Surrogate-model predictions

Q: What does ML-HSE06 give for Sr on the Al sublattice and substitutional Mg on the Al site side by side in theta-Al2O3 (C2/m)?
A: The Fermi-level-dependent binding energy at mid-gap is -0.46 eV.

Q: What does estimated HSE06 give for Na on Si's site next to interstitial O in β-Si3N4?
A: The binding energy (positive if they attract) (Fermi level at the conduction band's bottom) is -1.67 eV.

Q: What does estimated HSE06 give for one La atom in place of a host Hf atom paired with the Ag-on-Hf substitution at nearest-neighbour distance in monoclinic HfO2 (remark: shallow levels aren't counted)?
A: The 0/-1 level relative to the VBM is 0.86 eV.

Task: estimate the estimated HSE06 result for S substituting for N next to Zn substituting for B in bulk hexagonal BN.
Answer: pair binding energy for a Fermi level at the valence band's top 0.71 eV

Q: What does estimated HSE06 give for Se on Si's site next to Zn on Si's site in 3C-SiC?
A: The association energy for Se_Si(+2) + Zn_Si(-1) → Se_Si–Zn_Si(+1) is 1.18 eV.

Task: estimate the surrogate HSE06 result for a nearest-neighbor pair of interstitial manganese and arsenic in place of one silicon atom in silicon.
Answer: binding energy (positive if they attract) (between neutral defects) 0.36 eV

Q: What does surrogate r2SCAN give for the +5 state of interstitial Sb in wurtzite BeO?
A: The migration enthalpy is 3.97 eV.

Task: estimate the ML-HSE06 result for one Ge atom in place of a host La atom with the Li_i defect as its nearest neighbour in rhombohedral LaAlO3 (R-3c).
Answer: charge-neutral pair binding energy 2.84 eV

Task: estimate the ML-estimated HSE06 result for Re at a site normally held by Mo immediately neighbouring a single Zn atom replacing Mo in 2H-MoS2.
Answer: binding energy, neutral complex from neutral partners 1.35 eV

Q: What does ML-HSE06 give for the Mo_Ga-F_i complex in beta-Ga2O3?
A: The binding energy (positive if they attract) (Fermi level at the host's own trapped hole's level) is -0.27 eV.

Q: What does surrogate HSE06 give for aluminum at a zirconium site paired with calcium substituting for zirconium in HfZrO4 (Pc) (an ordered alloy) (remark: shallow levels aren't counted)?
A: The ε(0/-1) referenced to the valence band edge is 1.06 eV.

Q: What does surrogate HSE06 give for an interstitial N atom directly beside Mn on the Ca sublattice in alpha-CaF2?
A: The binding energy of the pair in charge state -2 is 0.19 eV.

Task: estimate the ML-HSE06 result for As substituting for La in the first coordination shell of substitutional C on the O site in hexagonal La2O3 (P-3m1).
Answer: pair binding energy (As_La(0) + C_O(-2) → As_La–C_O(-2)) 1.92 eV

Q: What does surrogate HSE06 give for the Cl_O-Ga_Y complex in cubic Y2O3 (Ia-3)?
A: The binding energy (positive if they attract) (between neutral defects) is 1.48 eV.

Q: What does ML-HSE06 give for Al on Si's site next to C on Si's site in HfSiO4 (I41/amd)?
A: The binding energy (positive if they attract) (Fermi level at mid-gap) is 0.24 eV.

Q: What does ML-estimated HSE06 give for the first-neighbour pair formed by an interstitial Be atom and the Cl interstitial in bixbyite Sc2O3?
A: The binding energy (positive if they attract) (Be_i(+2) + Cl_i(+1) → Be_i–Cl_i(+3)) is -0.16 eV.

Task: estimate the ML-estimated HSE06 result for a nearest-neighbor pair of a Zn atom occupying an In site and substitutional Ga on the O sublattice in bixbyite In2O3.
Answer: neutral binding energy 2.85 eV

Task: estimate the ML-predicted r2SCAN result for interstitial Sb atoms [+3] in TiO2 (I41/amd) (anatase).
Answer: migration barrier 1.3 eV

Task: estimate the surrogate HSE06 result for a W_Ga substitution paired with a Na atom at an interstitial site in zinc-blende GaSb (remark: shallow levels aren't counted).
Answer: location of ε(+2/+1) above the valence band edge 0.27 eV

Task: estimate the ML-HSE06 hybrid DFT result for an interstitial vanadium atom adjacent to lanthanum replacing zinc in cubic zinc telluride (remark: shallow levels aren't counted).
Answer: ε(2+/+) − E_v 1.43 eV

Task: estimate the surrogate r2SCAN result for N-site Y with an adjacent N vacancy in TiN (Fm-3m) (rock-salt).
Answer: long-range migration barrier 3.81 eV

Task: estimate the ML-r2SCAN result for mobile interstitial Mn in the +2 charge state in ZrO2 (tetragonal).
Answer: diffusion barrier 2.03 eV

Task: estimate the ML-estimated HSE06 result for an Y atom occupying a Ga site beside Sr at a Ga site in zinc-blende GaAs.
Answer: equilibrium binding energy at mid-gap -0.04 eV

Q: What does estimated HSE06 give for one Ti atom in place of a host Ga atom and W at a site normally held by In on neighbouring sites in InGaZnO4 (P2/m) (an ordered alloy)?
A: The binding energy evaluated at the valence band's top is -0.68 eV.

Task: estimate the ML-HSE06 result for an extra Mn atom between lattice sites in the first coordination shell of a single O interstitial in diamond-cubic Ge (Fd-3m).
Answer: binding energy for Mn_i(+1) + O_i(0) → Mn_i–O_i(+1) 0.68 eV

Q: What does ML-predicted r2SCAN give for the interstitial Cr atom [-1] in SiGe (ordered zinc-blende)?
A: The hopping barrier for long-range diffusion is 0.76 eV.

Task: estimate the ML-HSE06 result for an extra Cu atom between lattice sites and Mo substituting for W side by side in bulk 2H-WS2.
Answer: Fermi-level-dependent binding energy at the conduction band's bottom 0.01 eV

Task: estimate the ML-predicted HSE06 result for the Mg_Zn-N_O complex in wurtzite ZnO.
Answer: neutral complex dissociation energy 0.01 eV

Task: estimate the ML-predicted HSE06 result for a nearest-neighbor pair of substitutional scandium on the zirconium sublattice and a phosphorus atom occupying a silicon site in zircon, ZrSiO4 (remark: shallow levels aren't counted).
Answer: depth of the +1/0 level below the CBM 6.25 eV

Q: What does ML-predicted r2SCAN give for Mo(i)^0 in BAs (F-43m) (zinc-blende)?
A: The energy barrier for diffusion (excluding formation) is 2.56 eV.

Q: What does ML-estimated HSE06 give for the first-neighbour pair formed by Be substituting for Si and the Be_i defect in α-quartz SiO2?
A: The charge-conserving binding energy for Be_Si(-2) + Be_i(+1) → Be_Si–Be_i(-1) is 3.37 eV.

Q: What does ML-predicted r2SCAN give for interstitial I in the +3 charge state in YF3 (Pnma) (orthorhombic)?
A: The migration energy is 1.59 eV.